# Predictions of a model fitted to DFT (not calculations)

Sr2EuGaBi [No. 121] by ML-r²SCAN+rVV10 => bulk modulus K 29.8 GPa
amorphous Zr54Hf29Si17 oxide by ML-r²SCAN+rVV10 (remark: a learned potential made the glass) => elastic modulus (E) 127 GPa
amorphous Y0.39Hf0.33La0.28O0.75N0.61 by ML-r²SCAN+rVV10 (remark: a learned potential made the glass) => ΔEf -2.76 eV per atom
Li2CaSn2Po4 [R3m] by ML-r²SCANh => optical permittivity ε_opt 13.9
ZnZrIn2 [No. 156] by ML-r²SCAN+rVV10 => predicted band-gap energy 0.00 eV
amorphous Si0.95Sr0.05O0.98N0.65 by ML-DFT-r2SCAN (remark: a learned potential made the glass) => formation energy E_f -2.08 eV per atom
1L-BiOI supported on zinc(10-10) by ML-r²SCAN+rVV10 with HSE06 band edges (remark: this method failed a lab check) => Ec − EF at the interface -0.32 eV
CsSr(CO3)F [No. 187] by ML-DFT-r2SCAN => shear modulus G 22.3 GPa
ZrGe2O6 [No. 15] by ML-DFT-r2SCAN => bulk modulus K 82 GPa
KFe3(HAsO4)2(H2AsO4)F2 [No. 15] by ML-DFT-HSE06 => predicted band-gap energy 2.83 eV
Ag6CrCl8 [No. 139] by ML-DFT-HSE06 => predicted band-gap energy 0.79 eV
VRuRhGa(311) slab [No. 216] by ML-DFT-r2SCAN => workfunction 4.25 eV